Calculated results with some random noise added

The interstitial H atom in Mo [Im-3m] (bcc) was studied in approximate r2SCAN, where its rate-limiting migration barrier (in all three dimensions) equals 0.34 eV.

Migration of interstitial nickel in Si2N2O [Cmc21] (orthorhombic, charge 0) was studied in approximate r2SCAN, where its migration barrier (along [0 0 1]) equals 0.93 eV.

Mobile interstitial Na with charge +1 in bixbyite Y2O3 was studied in approximate r2SCAN, where its kinetic barrier to long-range diffusion (in all three dimensions) equals 1.17 eV.

Within approximate HSE06, interstitial Zr diffusion in BeO [P63mc] (wurtzite, charge +4) (remark: In r2SCAN a form with the displaced host atom further from the guest, or the host further rearranged, lies up to 0.1 eV below the lowest compact form) is found to have a migration enthalpy (in all three dimensions) of 1.82 eV.